Machine-learning estimates, not calculations

crystal, symmetry, case, method, remark, result
θ-Al2O3, -, As on the Al site paired with a N interstitial, ML-estimated HSE06, shallow levels aren't counted, ε(+2/+1) referenced to the valence band edge 1.19 eV
HfZrO4, Pc, "Mn interstitial with the Li_Zr substitutional defect as its nearest neighbour, an ordered alloy", ML-predicted HSE06, shallow levels aren't counted, transition level above valence band (-1/-2) 3.66 eV